Properties predicted by machine learning for known or invented materials (not simulated directly)

[ML-DD-RSH-CAM] Rb2HgCl4 in I4/mmm, interstitial Cl (remark: further charges may be stable): (1+/0) defect level below the bottom of the conduction band = 2.51 eV